compound, symmetry, case, theory, remark, result
BOsPtO6(121) surface, Pbcn, -, ML-r²SCAN, -, work function 6.5 eV
Ho3PtAl3As2, P-62m, "neutral Al vacancy, Al-rich", ML-r²SCAN, -, formation energy 0.8 eV
LaNiSiC, Imma, -, ML-r²SCAN, -, formation energy -0.5 eV per atom
TiN(001) deposited on cubic perovskite-type KTaO3(110), -, -, ML-r²SCAN+rVV10 with HSE06 band edges, -, electron barrier -0.7 eV
1L Sb2Te3 on a TiC(100) electrode, -, -, ML-r²SCAN+rVV10 with HSE06 band edges, this method failed a lab check, electron barrier 0.0 eV
a-SiO₂-SrO-Al₂O₃ (molar ratio 69.5:23.5:7), -, -, ML-r²SCAN+rVV10, a learned potential made the glass, Young's modulus 66 GPa
YMoN2(302) surface, Pnma, -, ML-r²SCAN, -, adsorption energy of O by r2SCAN -2.1 eV
CuAu(101) deposited on M′-fergusonite-type YTaO4(−111), -, -, ML-r²SCAN+rVV10, this method failed a lab check, work of separation 0.7 J/m²